Approximate values from a learned model for materials that may not exist (not simulated directly).

At the ML-r²SCAN level, GeSi5 (I-42d) shows a hole mass of 0.33 m_e. At the ML model of a dielectric-dependent hybrid + spin-orbit coupling level, the SrSnO3/PbHfO3 interface, pseudomorphic on SrTiO3(001) (remark: this method failed a lab check) shows an electron barrier from the first layer into the second of -0.01 eV.